Rough figures, taken from calculations and perturbed at random.

We consider the H_i–Al_Hf complex in monoclinic HfO2, for which the approximate hybrid DFT (HSE06) binding energy Eb for neutral pair from neutral constituents (positive = bound) is 6.10 eV.
In the case of the Ga_Cd–Ag_Cd complex in zincblende CdTe (No. 216), the binding energy Eb for neutral pair from neutral constituents (positive = bound) from approximate hybrid DFT (HSE06) is 1.92 eV.
The binding energy Eb for neutral pair from neutral constituents (positive = bound) that approximate hybrid DFT (HSE06) assigns to the F_i–N_O complex in quartz (SiO2) (No. 154) (remark: N_O–F_i can rearrange into a lower defect; F_i can rearrange into a lower defect) is 2.42 eV.
Q: What is the approximate hybrid DFT (HSE06) binding energy Eb for neutral pair from neutral constituents (positive = bound) for the Vac_In–Si_In complex in c-In2O3? A: 2.3 eV.
The approximate hybrid DFT (HSE06) functional places the binding energy Eb for neutral pair from neutral constituents (positive = bound) for the S_P–S_P complex in zincblende GaP (remark: the host may rearrange around S_P–S_P(0)) at 0.9 eV.
Modelling the Vac_Y–Ge_Y complex in cubic Y2O3 (remark: the host may rearrange around Ge_Y–v_Y(0)) with approximate hybrid DFT (HSE06), one finds that the binding energy Eb for neutral pair from neutral constituents (positive = bound) is 3.5 eV.
The table lists the approximate hybrid DFT (HSE06) binding energy Eb for neutral pair from neutral constituents (positive = bound) for the Si_As–Be_Ga complex in cubic GaAs as about -0.7 eV.
